Q: What does ML-r²SCAN with HSE06 band edges give for interstitial S in In2S3 (P61) (in the growth that favours it most) (remark: further charges may be stable)?
A: The formation energy with Fermi level at valence band top (charge 0) is 1.06 eV.

Task: estimate the ML-r²SCAN+rVV10 with HSE06 band edges result for H_{i} in monoclinic barium dioxide (BaO2) (C2/c) (in the growth that favours it most) (remark: further charges may be stable).
Answer: formation energy with Fermi level at valence band top (charge 0) 1.30 eV

Task: estimate the ML-r²SCAN with HSE06 band edges result for Li_{Cd} in cubic magnesium cadmium oxide MgCd3O4 (P-43m) (in the growth that favours it most) (remark: further charges may be stable).
Answer: formation energy with Fermi level at valence band top (charge 0) 1.76 eV

Task: estimate the ML-r²SCAN with HSE06 band edges result for C_{Si} in cubic elemental silicon (Si) (Fd-3m) (in the growth that favours it most) (remark: further charges may be stable).
Answer: formation energy with Fermi level at valence band top (charge 0) 2.17 eV